rhombohedral BaTiO3(11-20) on tetragonal CuInSe2(101) by ML-r2SCAN+rVV10 with HSE06 band edges -> Ev(film) - Ev(substrate) -2.6 eV